Machine-learning estimates, not calculations

Within ML-estimated r2SCAN+rVV10, the cubic TiN(100)/hexagonal Tb(10-11) interface is found to have a separation work of 2.16 J/m^2.
Within ML-estimated r2SCAN+rVV10, the cubic NaBr(100)/tetragonal Ag2BaGeS4(110) interface is found to have a separation work of 0.37 J/m^2.
Pm-3m Ba3SnO(100) on Fm-3m LaBi(100) was studied in ML-estimated r2SCAN+rVV10, where its separation work equals 1.01 J/m^2.
Within ML-estimated r2SCAN+rVV10, P6/mmm AlB2(10-11) on Fd-3m ZnCr2O4(110) (remark: this method failed a lab check: work of separation) is found to have a separation work of 2.27 J/m^2.
the fcc Pd(110)/TiSi2(010) (Cmcm) interface was studied in ML-estimated r2SCAN+rVV10, where its separation work equals 4.36 J/m^2.
Fm-3m LaTe(100) on Fm-3m CaO(100) was studied in ML-estimated r2SCAN+rVV10 (remark: this method failed a lab check: work of separation), where its separation work equals 0.49 J/m^2.
the hexagonal Mg(0001)/zircon-type HfSiO4(110) interface was studied in ML-estimated r2SCAN+rVV10 (remark: this method failed a lab check: work of separation), where its separation work equals 0.73 J/m^2.
the tetragonal Cu2CdSiTe4(110)/β-PbF2(110) interface was studied in ML-estimated r2SCAN+rVV10, where its separation work equals 0.47 J/m^2.
Within ML-estimated r2SCAN+rVV10, the tetragonal Nb3B2(111)/rhombohedral Ti5Al2C3(0001) interface is found to have a separation work of 4.69 J/m^2.
Within ML-estimated r2SCAN+rVV10, the C15 YNi2(100)/cubic Sc4C3(100) interface (remark: this method failed a lab check: work of separation) is found to have a separation work of 3.18 J/m^2.
Within ML-estimated r2SCAN+rVV10, the layered LiNbO2(0001)/tetragonal CuGaS2(101) interface is found to have a separation work of 0.71 J/m^2.
Within ML-estimated r2SCAN+rVV10, the hexagonal Zr(10-10)/rhombohedral Ni3C(01-12) interface is found to have a separation work of 4.57 J/m^2.
Within ML-estimated r2SCAN+rVV10, the tetragonal PbTiO3(100)/tetragonal PrOCl(001) interface is found to have a separation work of 0.74 J/m^2.
Within ML-estimated r2SCAN+rVV10, the cubic ScSb(100)/trirutile MgSb2O6(100) interface (remark: this method failed a lab check: work of separation) is found to have a separation work of 1.63 J/m^2.
the β-Ta2N(10-10)/orthorhombic Ti3B4(001) interface was studied in ML-estimated r2SCAN+rVV10, where its separation work equals 3.65 J/m^2.
Within ML-estimated r2SCAN+rVV10, the α-Ga(100)/rhombohedral MoB2(10-14) interface is found to have a separation work of 2.17 J/m^2.